# Neural-network predictions for possibly hypothetical materials

According to ML-r2SCAN+D3, amorphous As18Te63Se19 (remark: a learned potential made the glass) has a per-atom formation energy of 0.1 eV atom⁻¹.
According to ML-HSE06 with spin–orbit coupling, In₀.₃₇₅Al₀.₄₃₇₅Ga₀.₁₈₇₅P/In₀.₄₃₇₅Al₀.₅₆₂₅As₀.₅P₀.₅ grown on GaAs(001) (remark: this method failed a lab check) has a CBO (In₀.₄₃₇₅Al₀.₅₆₂₅As₀.₅P₀.₅ − In₀.₃₇₅Al₀.₄₃₇₅Ga₀.₁₈₇₅P) of 0.1 eV.
According to ML-r²SCAN, the (11-28) surface of Y4Cd3Si5 in P-6m2 has an E_vac − EF of 3.9 eV.
At the ML-HSE06 level, a Li self-interstitial in Li₃NiSe₂ in I4₁32 (remark: further charges may be stable) shows an E(+1/0) - E_VBM of 1.7 eV.